# Estimates from a network trained on simulations for known or invented materials

Within ML-r2SCAN+rVV10, C10H9NO6Cd in P-1, #2 is found to have an electron effective mass of 8.1 m_e. the InAs0.1875P0.8125/Al0.5625Ga0.4375As0.375Sb0.625 interface, (110) orientation, at the in-plane lattice constant of ZnS0.25Te0.75 was studied in ML-HSE06+SOC (remark: this method failed a lab check), where its electron barrier from the first layer into the second equals 0.78 eV. Within ML-PBEsol+U, BeCO3 (beryllium carbonate) in R-3c, #167 (remark: without LO-TO splitting) is found to have a highest zone-center phonon of 1463 cm-1. Within ML-r2SCAN meta-GGA, a (010) slab of Ti5AuZn4 in Pmmm, #47 is found to have a work function of 4.20 eV. Within ML-r2SCAN with HSE06 band edges, a PtSn/c-BN(110) Schottky contact (remark: this method failed a lab check) is found to have an electron barrier of 2.49 eV. Within ML-r2SCAN+rVV10, a (010) slab of Cd2Au2S3 in F222, #22 (from the bulk band edges) is found to have an ionization potential of 6.04 eV. Ca2F3Ir2 in C2/m, #12 was studied in ML-r2SCAN meta-GGA, where its predicted band gap equals 0.00 eV. SrNb2O6 in Pbcn was studied in ML-HSE06 hybrid DFT, where its predicted band gap equals 5.47 eV.